Compound	Functional	Remark	Work per unit area to separate the interface without relaxation [J m⁻²]
HfPd gate electrode on amorphous Al2O3, with 4.5 interfacial O atoms per nm²	ML-DFT (r2SCAN)	a learned potential made the glass	3.38
crystalline MoZnN2 gate electrode on amorphous HfO2	ML-DFT (r2SCAN)	a learned potential made the glass	2.16
crystalline MoWN2 on amorphous SiO2	ML-DFT (r2SCAN)	a learned potential made the glass	1.12
LaAg gate electrode on amorphous HfO2	ML-DFT (r2SCAN)	a learned potential made the glass	2.87
Sc3Pt on amorphous ZrO2 with 7 O/nm² between them	ML-DFT (r2SCAN)	a learned potential made the glass	4.06
MgW gate electrode on amorphous ZrO2	ML-DFT (r2SCAN)	a learned potential made the glass	2.13
crystalline ZrTa gate electrode on amorphous Al2O3, with 4.5 interfacial O atoms per nm²	ML-DFT (r2SCAN)	a learned potential made the glass	2.69
largely disordered AlMg gate electrode on amorphous HfO2, with 4.5 interfacial O atoms per nm²	ML-DFT (r2SCAN)	a learned potential made the glass	3.35
crystalline AgC gate electrode on amorphous HfO2, with 4.5 interfacial O atoms per nm²	ML-DFT (r2SCAN)	a learned potential made the glass	2.72
Al3Ti on amorphous HfO2	ML-DFT (r2SCAN)	a learned potential made the glass	2.04
crystalline W3TiC4 gate electrode on amorphous ZrO2, with 2 interfacial O atoms per nm²	ML-DFT (r2SCAN)	a learned potential made the glass	3.30
Al3W on amorphous Al2O3 with 2 O/nm² between them	ML-DFT (r2SCAN)	a learned potential made the glass	1.89
Nb3Ba gate electrode on amorphous ZrO2, with 2 interfacial O atoms per nm²	ML-DFT (r2SCAN)	a learned potential made the glass	2.83
NiPd gate electrode on amorphous HfSiO4	ML-DFT (r2SCAN)	a learned potential made the glass	0.84
crystalline Sb3Hf gate electrode on amorphous HfSiO4	ML-DFT (r2SCAN)	a learned potential made the glass	0.68
crystalline CrW on amorphous HfSiO4 with 7 O/nm² between them	ML-DFT (r2SCAN)	a learned potential made the glass	1.18